Estimates from a network trained on simulations for real and hypothetical materials (not first-principles results):

[ML-r²SCAN with HSE06 band edges] VSb2/3C-SiC(110) (remark: this method failed a lab check): Ec − EF at the interface = 0.44 eV
[ML-r²SCAN with HSE06 band edges] Zr2Si/diamond(110) (remark: this method failed a lab check): Ec − EF at the interface = 4.29 eV
[ML-r²SCAN with HSE06 band edges] Cu2As/ZnO(000-1) (remark: this method failed a lab check): Ec − EF at the interface = 0.64 eV
[ML-r²SCAN with HSE06 band edges] Re3B/H-terminated diamond(001) (remark: this method failed a lab check): Ec − EF at the interface = 4.91 eV
[ML-r²SCAN with HSE06 band edges] NbRh3 on 3C-SiC(110) (remark: this method failed a lab check): Ec − EF at the interface = 0.76 eV
[ML-r²SCAN with HSE06 band edges] AgZn on InGaP2(001) (remark: this method failed a lab check): Ec − EF at the interface = 1.00 eV
[ML-r²SCAN with HSE06 band edges] Y2In/ZnO(10-10) (remark: this method failed a lab check): Ec − EF at the interface = -0.19 eV
[ML-r²SCAN with HSE06 band edges] Ta5Si3 on F-terminated diamond(110) (remark: this method failed a lab check): Ec − EF at the interface = 1.02 eV
[ML-r²SCAN with HSE06 band edges] Sr5Ge3 on GaAs(001) (remark: this method failed a lab check): Ec − EF at the interface = 0.54 eV
[ML-r²SCAN with HSE06 band edges] ScGe on diamond(111) (remark: this method failed a lab check): Ec − EF at the interface = 4.04 eV
[ML-r²SCAN with HSE06 band edges] YSn3/GaN(10-10) (remark: this method failed a lab check): Ec − EF at the interface = 0.83 eV
[ML-r²SCAN with HSE06 band edges] MgIr2/Ge(001) (remark: this method failed a lab check): Ec − EF at the interface = 0.54 eV
[ML-r²SCAN with HSE06 band edges] YIn3/InGaP2(001) (remark: this method failed a lab check): Ec − EF at the interface = 0.51 eV
[ML-r²SCAN with HSE06 band edges] V2C/CdZnTe2(001) (remark: this method failed a lab check): Ec − EF at the interface = 0.71 eV
[ML-r²SCAN with HSE06 band edges] NbB2/ZnS(110) (remark: this method failed a lab check): Ec − EF at the interface = 1.36 eV
[ML-r²SCAN with HSE06 band edges] TaSn2/4H-SiC(000-1) (remark: this method failed a lab check): Ec − EF at the interface = 1.88 eV
[ML-r²SCAN with HSE06 band edges] NbRh/Ga2AsP(001) (remark: this method failed a lab check): Ec − EF at the interface = 0.99 eV
[ML-r²SCAN with HSE06 band edges] TaNi3/CdTe(110) (remark: this method failed a lab check): Ec − EF at the interface = 0.01 eV
[ML-r²SCAN with HSE06 band edges] TiNi2Ga/diamond(110) (remark: this method failed a lab check): Ec − EF at the interface = 4.31 eV
[ML-r²SCAN with HSE06 band edges] ScCu2Ga/BAs(001) (remark: this method failed a lab check): Ec − EF at the interface = 1.03 eV
[ML-r²SCAN with HSE06 band edges] HfW2/4H-SiC(000-1) (remark: this method failed a lab check): Ec − EF at the interface = 1.53 eV
[ML-r²SCAN with HSE06 band edges] La3Se4/6H-SiC(000-1) (remark: this method failed a lab check): Ec − EF at the interface = 2.06 eV
[ML-r²SCAN with HSE06 band edges] Hf2Pd on c-BN(001) (remark: this method failed a lab check): Ec − EF at the interface = 3.00 eV
[ML-r²SCAN with HSE06 band edges] PdCoO2/GaN(10-10) (remark: this method failed a lab check): Ec − EF at the interface = 1.43 eV
[ML-r²SCAN with HSE06 band edges] Er3Si5/AlN(10-10) (remark: this method failed a lab check; 4f levels left out): Ec − EF at the interface = 2.33 eV
[ML-r²SCAN with HSE06 band edges] Zr2Ni/ZnS(001) (remark: this method failed a lab check): Ec − EF at the interface = 1.02 eV
[ML-r²SCAN with HSE06 band edges] Ca5Ge3/Si(110) (remark: this method failed a lab check): Ec − EF at the interface = 0.60 eV
[ML-r²SCAN with HSE06 band edges] RuAl/Si(001), with segregated Sn (remark: this method failed a lab check): Ec − EF at the interface = 0.62 eV
[ML-r²SCAN with HSE06 band edges] Y2In/AlAs(110) (remark: this method failed a lab check): Ec − EF at the interface = 0.54 eV
[ML-r²SCAN with HSE06 band edges] ZrGe on InAlP2(110) (remark: this method failed a lab check): Ec − EF at the interface = 0.94 eV
[ML-r²SCAN with HSE06 band edges] BeAu/c-BN(001) (remark: this method failed a lab check): Ec − EF at the interface = 3.01 eV
[ML-r²SCAN with HSE06 band edges] NbIr3/Ge(111) (remark: this method failed a lab check): Ec − EF at the interface = 0.63 eV